Surrogate-model predictions

wurtzite GaN (P63mc), Nb_Ga-V_N complex by ML-HSE06 => charge-neutral pair binding energy 1.87 eV
monoclinic HfO2, single Fe atom replacing Hf with the F interstitial as its nearest neighbour by surrogate HSE06 => energy released by the reaction Fe_Hf(+1) + F_i(0) → Fe_Hf–F_i(+1) 0.45 eV
Ga2O3, P_O–V_O complex carrying total charge +3, β-phase by surrogate r2SCAN => hopping barrier for long-range diffusion 2.44 eV